Surrogate-model predictions

surrogate r2SCAN+rVV10 predicts that CaBr₂ (110) with a W₅Si₃ (110) overlayer (remark: this method failed a lab check: work of separation) has an ideal work of separation (W_sep) of 0.61 J m⁻². surrogate r2SCAN+rVV10 predicts that Si₂N₂O (110) with a rhombohedral Ga₂O₃ (011̄2) overlayer has an ideal work of separation (W_sep) of 3.14 J m⁻². surrogate r2SCAN+rVV10 gives Fm-3m VH2(111) on P63/mmc InSe(0001) (remark: this method failed a lab check: work of separation) an ideal work of separation (W_sep) of 0.32 J m⁻². surrogate r2SCAN+rVV10 predicts that Pm-3n Nb3Au(111) on Fm-3m Cu(111) has an ideal work of separation (W_sep) of 3.38 J m⁻². surrogate r2SCAN+rVV10 gives TiGe₂ (010) with a Pm (0001) overlayer an ideal work of separation (W_sep) of 2.49 J m⁻². surrogate r2SCAN+rVV10 predicts that ZnSiN₂ (100) with a PdHg (101) overlayer (remark: this method failed a lab check: work of separation) has an ideal work of separation (W_sep) of 1.76 J m⁻². surrogate r2SCAN+rVV10 gives Im-3m V(100) on P4/mmm CuAu(101) an ideal work of separation (W_sep) of 3.32 J m⁻². surrogate r2SCAN+rVV10 predicts that Ti₅Te₄ (110) with a LaGa₂ (0001) overlayer has an ideal work of separation (W_sep) of 1.52 J m⁻². surrogate r2SCAN+rVV10 gives CaZrO₃ (010) with an Ir₄Si₅ (001) overlayer (remark: this method failed a lab check: work of separation) an ideal work of separation (W_sep) of 1.77 J m⁻². surrogate r2SCAN+rVV10 gives Ta (110) with a CuAl (101̄) overlayer an ideal work of separation (W_sep) of 3.55 J m⁻². surrogate r2SCAN+rVV10 predicts that InGaO₃ (112̄0) with a KAuO₂ (010) overlayer has an ideal work of separation (W_sep) of 0.64 J m⁻². surrogate r2SCAN+rVV10 predicts that Ta (110) with a NbIr₃ (100) overlayer has an ideal work of separation (W_sep) of 6.72 J m⁻². surrogate r2SCAN+rVV10 gives RbF (100) with a Mo₃B₂ (100) overlayer (remark: this method failed a lab check: work of separation) an ideal work of separation (W_sep) of 0.98 J m⁻². surrogate r2SCAN+rVV10 gives Im-3m Na(110) on Pnma Ir2Si(100) an ideal work of separation (W_sep) of 1.89 J m⁻². surrogate r2SCAN+rVV10 predicts that Mg (101̄0) with a VP (101̄0) overlayer has an ideal work of separation (W_sep) of 1.67 J m⁻². surrogate r2SCAN+rVV10 predicts that Au(001) on Al-ended AlB2(0001) (aluminium diboride structure) (remark: this method has passed no lab check, and failed one on pairs that react) has a separation work of 3.1 J m⁻². surrogate r2SCAN+rVV10 gives VH₂ (110) with an Y₅Ge₃ (0001) overlayer an ideal work of separation (W_sep) of 2.33 J m⁻². surrogate r2SCAN+rVV10 gives GaSb (110) with an Ir (110) overlayer (remark: this method failed a lab check: work of separation) an ideal work of separation (W_sep) of 3.15 J m⁻². surrogate r2SCAN+rVV10 gives R-3m PtCoO2(0001) on P63/mmc InGaO3(0001) (remark: this method failed a lab check: work of separation) an ideal work of separation (W_sep) of 2.29 J m⁻². surrogate r2SCAN+rVV10 predicts that the RuAl (110)–rutile-structured SnO₂ (101) interface (remark: this method failed a lab check: a work of adhesion's change between two substrates) has a separation work of 2.68 J m⁻². surrogate r2SCAN+rVV10 predicts that Pm-3m NdHg(100) on P42/mnm TaO2(100) has an ideal work of separation (W_sep) of 2.1 J m⁻². surrogate r2SCAN+rVV10 gives InGaP₂ (112) [zincblende (110)] with an AlP (110) overlayer an ideal work of separation (W_sep) of 2.07 J m⁻². surrogate r2SCAN+rVV10 gives Ru₅Si₃ (010) with a ZrRu (110) overlayer an ideal work of separation (W_sep) of 4.26 J m⁻². surrogate r2SCAN+rVV10 gives cubic La₂O₃ (110) with a cubic GaN (110) overlayer an ideal work of separation (W_sep) of 1.39 J m⁻².